Machine-learning estimates, not calculations

Q: What does estimated r2SCAN+rVV10 give for the Pnnm OsP₂(010)/R3̄c RhF₃(011̄2) interface?
A: The ideal work of separation is 1.95 J/m2.

Task: estimate the estimated r2SCAN+rVV10 result for the Pa3̄ CoS₂(100)/Pbca ZnSb(100) interface (remark: this method failed a lab check: work of separation).
Answer: ideal work of separation 0.68 J/m2

Task: estimate the estimated r2SCAN+rVV10 result for the Pm3̄m TmIn₃(100)/P6₃/mmc AuSn(101̄1) interface.
Answer: ideal work of separation 1.98 J/m2

Task: estimate the estimated r2SCAN+rVV10 result for Fm-3m PbTe(100) on P42/mnm FeF2(001).
Answer: ideal work of separation 0.96 J/m2

Q: What does estimated r2SCAN+rVV10 give for the Fm3̄m CaS(100)/P4̄m2 InGaSb₂(001) [zincblende (100)] interface?
A: The ideal work of separation is 0.48 J/m2.

Q: What does estimated r2SCAN+rVV10 give for Zr(0001)/MoB(112) (remark: this method has passed no lab check, and failed one on pairs that react)?
A: The ideal work of separation is 4.38 J/m2.

Q: What does estimated r2SCAN+rVV10 give for the P4₂/mnm TaO₂(100)/P3̄m1 BaMg₂Sb₂(0001) interface (remark: this method failed a lab check: work of separation)?
A: The ideal work of separation is 0.97 J/m2.

Task: estimate the estimated r2SCAN+rVV10 result for Pnma Ni3B(010) on Fm-3m HgF2(111) (remark: this method failed a lab check: work of separation).
Answer: ideal work of separation 2.26 J/m2

Q: What does estimated r2SCAN+rVV10 give for Sr(001)/Ca-terminated CaTiO₃(010) (remark: this method failed a lab check: a work of adhesion's change between two substrates)?
A: The ideal work of separation is 0.72 J/m2.

Task: estimate the estimated r2SCAN+rVV10 result for the Pm3̄m PdCu₃(111)/Fd3̄m PrMg₂(111) interface.
Answer: ideal work of separation 2.61 J/m2

Q: What does estimated r2SCAN+rVV10 give for the Pm3̄m TbHg(110)/Fm3̄m HfB₁₂(110) interface?
A: The ideal work of separation is 3.45 J/m2.

Q: What does estimated r2SCAN+rVV10 give for the P3̄1c Ti₃O(0001)/I4̄2d CuInTe₂(001) interface (remark: this method failed a lab check: work of separation)?
A: The ideal work of separation is 2.54 J/m2.

Q: What does estimated r2SCAN+rVV10 give for the Fm3̄m SrTe(100)/Pnma Ca₂Si(001) interface?
A: The ideal work of separation is 0.64 J/m2.

Q: What does estimated r2SCAN+rVV10 give for the P6̄m2 TaN(112̄0)/Pm3̄m PrB₆(111) interface?
A: The ideal work of separation is 3.08 J/m2.

Task: estimate the estimated r2SCAN+rVV10 result for Be(0001)/W₅Si₃(101) (remark: this method has passed no lab check, and failed one on pairs that react).
Answer: ideal work of separation 3.36 J/m2

Q: What does estimated r2SCAN+rVV10 give for the Fd3̄m ZrMo₂(100)/R3̄m SrSn₂As₂(0001) interface?
A: The ideal work of separation is 2.25 J/m2.